# Approximate values from a learned model for real and hypothetical materials

According to ML-r²SCAN, GaCdK<sub>2</sub>Se<sub>2</sub>S<sub>2</sub> in No. 42 (remark: without LO-TO splitting) has a highest optical phonon frequency at Γ of 354 cm^-1.

At the ML-r²SCAN level, AlGaSb<sub>2</sub>(001) contacted by NbSn<sub>2</sub> shows a specific interface energy γ<sub>i</sub> of 0.88 J m⁻².

At the ML-r2SCAN+rVV10 level, amorphous Sb25Ge31In15Se29 (remark: a learned potential made the glass) shows a formation energy per atom of -0.10 eV per atom.

According to ML-r2SCAN with HSE06's shift, amorphous Zr44Al32La24 oxide (remark: a learned potential made the glass; this method failed a lab check) has an estimated Tauc bandgap E<sub>g</sub> of 5.40 eV.

At the ML-r2SCAN+rVV10 level, cobalt aluminide (110) deposited on Ca-terminated calcium zirconate (010) (remark: this method failed a lab check) shows a work of interfacial separation per unit area of 1.22 J m⁻².

At the ML model of a dielectric-dependent hybrid+SOC level, β-Al<sub>0.25</sub>In<sub>0.5</sub>Ga<sub>1.25</sub>O<sub>3</sub>/β-(Al<sub>x</sub>Ga<sub>1−x</sub>)<sub>2</sub>O<sub>3</sub> (x = 0.375), strained to β-Ga<sub>2</sub>O<sub>3</sub> (−201) (remark: this method failed a lab check) shows a VBO (β-Al<sub>0.25</sub>In<sub>0.5</sub>Ga<sub>1.25</sub>O<sub>3</sub> relative to β-Al<sub>0.75</sub>Ga<sub>1.25</sub>O<sub>3</sub>) of 0.47 eV.

According to ML-DD-RSH-CAM, the Sn<sub>Bi</sub> defect in YBiSe<sub>3</sub> (yttrium bismuth selenide) in No. 11 (remark: further charges may be stable) has a (0/-1) CTL above the VBM of 0.99 eV.

According to ML-r2SCAN+rVV10, tin dioxide (100) (P4<sub>2</sub>/mnm) on top of molybdenum diboride (10-14) (R-3m) (remark: this method failed a lab check) has an interface separation energy of 2.43 J m⁻².

At the ML-r2SCAN0 level, Sr2LiPuHfO7 in P-1 shows a static dielectric constant of 19.1.

According to ML-r²SCAN, the (010) facet of CsTlZrTe<sub>3</sub> (cesium thallium zirconium telluride) in No. 14 has an E<sub>vac</sub> − E<sub>VBM</sub> of 3.82 eV.

At the ML-r2SCAN+rVV10 level, the (321) facet of Cs<sub>3</sub>BaBi<sub>4</sub>O<sub>12</sub> (cesium barium bismuth oxide) in No. 229 shows a surface energy per unit area of 0.95 J m⁻².

According to ML-r²SCAN, a (021)-oriented RbSeS surface in No. 15 has a surface energy per unit area of 0.17 J m⁻².

According to ML-HSE06 with spin-orbit coupling where it matters, averaged at 300 K, over all directions, SnGa<sub>4</sub>As<sub>2</sub>Se in No. 82 (carriers: holes) has an average hole effective mass (HSE06) of 0.36 m₀.

According to ML-HSE06, potassium metagermanate in No. 64 has a static dielectric constant of 7.6.

At the ML-r2SCAN with HSE06 band edges level, the F<sub>O</sub> defect in LN in No. 148 (remark: further charges may be stable) shows a (+1/0) CTL above the VBM of 4.18 eV.

According to ML-HSE06, a (210)-oriented calcium metagermanate surface in No. 221 (from the bulk band edges) has an E<sub>vac</sub> − E<sub>VBM</sub> of 6.91 eV.

According to ML-r2SCAN+rVV10, SBr<sub>3</sub>Cl in No. 31 has a m<sub>h</sub> of 2.35 m₀.

At the ML-HSE06 level, CaP2N4 in I-4 shows an estimated band-gap energy of 5.58 eV.

According to ML-r2SCAN+rVV10 with HSE06 band edges, monolayer WSi2N4 on NbN(100) (remark: this method failed a lab check) has an n-type barrier height of 0.07 eV.

According to ML-r2SCAN with HSE06 band edges, the V<sub>Sb</sub> defect in Ba<sub>3</sub>Sb<sub>3</sub>Te<sub>8</sub>As<sub>3</sub>Se<sub>4</sub> in No. 2 (remark: further charges may be stable) has a (+1/0) CTL above the VBM of 0.33 eV.

At the ML-HSE06 level, a (011)-oriented Ge<sub>2</sub>Se<sub>9</sub> surface in No. 2 (from the bulk band edges) shows an E<sub>vac</sub> − E<sub>VBM</sub> of 6.00 eV.

According to ML-r2SCAN+U, Rb<sub>2</sub>NaMnO<sub>4</sub> (rubidium sodium manganese oxide) in No. 123 has a m<sub>h</sub> of 6.8 m₀.

According to ML-r²SCAN, the (130) surface of Y4TiN5 in I4 has a vacuum work function of 1.85 eV.

According to ML-r2SCAN+rVV10, YTeCl in No. 186 has an estimated band-gap energy of 1.96 eV.

According to ML-r²SCAN, InNi2P10Ir2 in R3m has a bulk elastic modulus of 146 GPa.

According to ML-r2SCAN+rVV10 with HSE06 band edges, the monolayer WSSe (S side down)/nickel(111) interface (remark: this method failed a lab check) has an n-type barrier height of 0.69 eV.

According to ML-HSE06, Rb<sub>3</sub>Ra<sub>2</sub>SrAs<sub>3</sub> (rubidium radium strontium arsenide) in No. 11 has an estimated band-gap energy of 1.06 eV.

According to ML-r2SCAN+rVV10, sodium oxide (111) (Fm-3m) on top of magnesium niobate (100) (Pbcn) (remark: this method failed a lab check) has an interface separation energy of 1.85 J m⁻².

According to ML-HSE06, a (311)-oriented potassium bromide surface in No. 225 (from the bulk band edges) has an E<sub>vac</sub> − E<sub>VBM</sub> of 6.65 eV.

According to ML-HSE06, the (100) surface of Be3MoN4 in Pmn21 (from the bulk band edges) has an E<sub>vac</sub> − E<sub>VBM</sub> of 6.66 eV.

At the ML-r2SCAN with HSE06 band edges level, YZn3 on GaN(000-1) (remark: this method failed a lab check) shows an n-type barrier height of 0.81 eV.

According to ML-r2SCAN+rVV10 with HSE06 band edges, P-6m2 NbN(10-10) on Fm-3m CaO(100), fit 2 (remark: this method failed a lab check) has an n-type barrier height of 4.41 eV.